Machine-learning estimates, not calculations

Calculations on the (O_Si–H_i) defect complex in diamond cubic silicon with surrogate HSE06 yield a binding energy (positive if they attract) (between neutral defects) of 2.25 eV. Calculations on the (Lu_Zn–H_i) defect complex in zinc-blende ZnS with ML-estimated HSE06 yield a binding energy (positive if they attract) (between neutral defects) of 2.69 eV. With ML-predicted HSE06, we obtain for the (Al_Y–Ti_Y) defect complex in cubic yttrium oxide (space group Ia-3) a binding energy (positive if they attract) (Fermi level at mid-gap) of 0.43 eV. Calculations on vanadium migration by the interstitial mechanism in SiC (space group F-43m) (3C, charge +1) with surrogate r2SCAN yield a migration barrier of 2.76 eV. Calculations on the (Re_Hf–C_i) defect complex in m-hafnium oxide with ML-HSE06 yield a binding energy (positive if they attract) (Re_Hf(+1) + C_i(+2) → Re_Hf–C_i(+3)) of 0.29 eV. Calculations on the (Mg_Si–Zr_Si) defect complex in β-silicon nitride with ML-predicted HSE06 (remark: shallow levels aren't counted) yield a transition level above valence band (-1/-2) of 1.52 eV. With ML-HSE06, we obtain for the (Al_Cu–W_Cu) defect complex in cuprite (cuprous oxide) a binding energy (positive if they attract) (Al_Cu(+1) + W_Cu(+1) → Al_Cu–W_Cu(+2)) of -0.38 eV. With ML-estimated HSE06, we obtain for the (N_O–Mn_i) defect complex in monoclinic zirconia (space group P2_1/c) (remark: shallow levels aren't counted) a transition level below conduction band (+3/+2) of 3.73 eV. Calculations on diffusion of C-site vanadium via C vacancies in rock-salt tantalum carbide with estimated r2SCAN yield a migration barrier of 4.09 eV. Calculations on the (V_Ga–Co_i) defect complex in zinc-blende gallium antimonide (space group F-43m) with surrogate HSE06 yield a binding energy (positive if they attract) (v_Ga(-2) + Co_i(+1) → v_Ga–Co_i(-1)) of 0.92 eV. With ML-estimated HSE06, we obtain for the (As_O–Zn_In) defect complex in bixbyite indium oxide (space group Ia-3) a binding energy (positive if they attract) (As_O(+3) + Zn_In(-1) → As_O–Zn_In(+2)) of 2.62 eV. With ML-estimated HSE06, we obtain for the (Ga_Ge–Sb_Ge) defect complex in diamond-cubic germanium a binding energy (positive if they attract) (Fermi level at the conduction band's bottom) of 0.44 eV. Calculations on interstitial F next to interstitial H in beta-Ga2O3 (space group C2/m) with estimated HSE06 yield a binding energy (positive if they attract) (F_i(-1) + H_i(+1) → F_i–H_i(0)) of 0.97 eV. With ML-predicted HSE06, we obtain for the (Te_As–Cu_i) defect complex in cubic aluminum arsenide (remark: shallow levels aren't counted) a transition level above valence band (+2/0) of 1.45 eV. Calculations on Sr on Ga's site next to interstitial N in wurtzite GaN (space group P63mc) with estimated HSE06 (remark: shallow levels aren't counted) yield a transition level above valence band (0/-1) of 2.46 eV. Calculations on interstitial N next to interstitial O in alpha-quartz SiO2 (space group P3221) with ML-estimated HSE06 yield a binding energy (positive if they attract) (N_i(+1) + O_i(0) → N_i–O_i(+1)) of 2.35 eV. Calculations on the (Ni_C–Cu_i) defect complex in cubic diamond (carbon) with estimated HSE06 (remark: shallow levels aren't counted) yield a transition level above valence band (0/-1) of 2.92 eV. Calculations on Ta on In's site next to Zr on In's site in InGaZnO4 (space group P2/m) (an ordered alloy) with estimated HSE06 yield a binding energy (positive if they attract) (Ta_In(+2) + Zr_In(+1) → Ta_In–Zr_In(+3)) of -0.33 eV. With ML-HSE06, we obtain for the (La_Al–Li_Al) defect complex in 2H-aluminum nitride (remark: shallow levels aren't counted) a transition level above valence band (+2/+1) of 0.07 eV. With ML-predicted HSE06, we obtain for Zn on Hf's site next to Zn on Zr's site in HfZrO4 (space group Pc) (an ordered alloy) (remark: shallow levels aren't counted) a transition level below conduction band (+2/+1) of 5.24 eV. With ML-HSE06, we obtain for the (O_Si–H_i) defect complex in zinc-blende SiGe (space group F-43m) (atomically ordered alloy) a binding energy (positive if they attract) (between neutral defects) of 1.86 eV. With estimated HSE06, we obtain for the (Li_B–H_i) defect complex in c-boron nitride a binding energy (positive if they attract) (between neutral defects) of 5.9 eV. With ML-estimated HSE06, we obtain for the (Mg_Al–Mg_Al) defect complex in sapphire (alumina) a binding energy (positive if they attract) (Mg_Al(0) + Mg_Al(0) → Mg_Al–Mg_Al(0)) of 0.46 eV. With ML-predicted HSE06, we obtain for F on O's site next to Zr on Zn's site in wurtzite ZnO (space group P63mc) a binding energy (positive if they attract) (F_O(+1) + Zr_Zn(+2) + 2 e⁻ → F_O–Zr_Zn(+1)) of -0.73 eV. With ML-predicted HSE06, we obtain for diffusion of interstitial W in tetragonal strontium titanate (q=+4) a migration barrier of 2.61 eV. With ML-predicted HSE06, we obtain for the (As_F–Na_i) defect complex in calcium fluoride (space group Fm-3m) (remark: shallow levels aren't counted) a transition level below conduction band (+5/+4) of 7.49 eV. Calculations on diffusion of interstitial Hf in zinc-blende gallium arsenide (q=+2) with ML-HSE06 yield a migration barrier of 1.82 eV. Calculations on S on O's site next to interstitial H in wurtzite BeO (space group P63mc) with ML-predicted HSE06 yield a binding energy (positive if they attract) (S_O(0) + H_i(-1) → S_O–H_i(-1)) of 0.43 eV. Calculations on diffusion of B-site Ca via B vacancies in zinc-blende boron arsenide (q=+2) with ML-estimated HSE06 yield a migration barrier of 3.71 eV. With ML-estimated HSE06, we obtain for the (Be_Sn–F_i) defect complex in romarchite (tin monoxide) a binding energy (positive if they attract) (between neutral defects) of 0.67 eV. With estimated HSE06, we obtain for the (Co_i–H_i) defect complex in B1 magnesium oxide a binding energy (positive if they attract) (Co_i(+1) + H_i(+1) → Co_i–H_i(+2)) of 0.01 eV. Calculations on the (B_Mo–Ga_Mo) defect complex in molybdenite (molybdenum disulfide) (space group P6_3/mmc) with ML-estimated HSE06 (remark: shallow levels aren't counted) yield a transition level above valence band (0/-1) of 0.32 eV.